Rb₃CaNp₂O₉ (P-3m1), (10-11)-oriented surface | ML-DFT-r2SCAN | work function 4.4 eV